{"compound": "Si₀.₉₃La₀.₀₇O₀.₈₈₂N₀.₇₂₂ glass", "method": "ML-r2SCAN with HSE06's shift", "remark": "a learned potential made the glass; this method failed a lab check", "predicted Tauc gap [eV]": 5.09}
{"compound": "In₅₁Ge₂₆Te₂₃ glass", "method": "ML-r2SCAN with HSE06's shift", "remark": "a learned potential made the glass; this method failed a lab check", "predicted Tauc gap [eV]": 0.27}
{"compound": "76.5SiO₂–23.5In₂O₃ glass (mol%)", "method": "ML-r2SCAN with HSE06's shift", "remark": "a learned potential made the glass; this method failed a lab check", "predicted Tauc gap [eV]": 3.96}
{"compound": "42.5La₂O₃–42.5TiO₂–15Nb₂O₅ glass (mol%)", "method": "ML-r2SCAN with HSE06's shift", "remark": "a learned potential made the glass; this method failed a lab check", "predicted Tauc gap [eV]": 4.59}
{"compound": "amorphous La75Sr25 oxide", "method": "ML-r2SCAN with HSE06's shift", "remark": "a learned potential made the glass; this method failed a lab check", "predicted Tauc gap [eV]": 4.61}
{"compound": "Hf₀.₄₂Al₀.₃₇Si₀.₂₁O₀.₇₆₁N₀.₇₀₃ glass", "method": "ML-r2SCAN with HSE06's shift", "remark": "a learned potential made the glass; this method failed a lab check", "predicted Tauc gap [eV]": 3.88}
{"compound": "40La₂O₃–39Nb₂O₅–21Na₂O glass (mol%)", "method": "ML-r2SCAN with HSE06's shift", "remark": "a learned potential made the glass; this method failed a lab check", "predicted Tauc gap [eV]": 4.71}
{"compound": "amorphous Si44Ca30Mg26 oxide", "method": "ML-r2SCAN with HSE06's shift", "remark": "a learned potential made the glass; this method failed a lab check", "predicted Tauc gap [eV]": 6.03}